Estimated by a model fitted to DFT

At the estimated r2SCAN+rVV10 level, the hexagonal ScTe(10-10)/β-Li3Sb(111) interface (remark: this method failed a lab check: work of separation) shows a work of separation of 0.3 J/m².
According to estimated r2SCAN+rVV10, the hexagonal Zn(0001)/hexagonal Sc5Ge3(10-11) interface has a work of separation of 1.9 J/m².
At the estimated r2SCAN+rVV10 level, the Al(001)/ScN(001) (rock salt type) interface (remark: this method failed its lab check) shows a work of separation of 1.1 J/m².
According to estimated r2SCAN+rVV10, the cubic SrN2O6(110)/orthorhombic perovskite NdRhO3(100) interface has a work of separation of 0.9 J/m².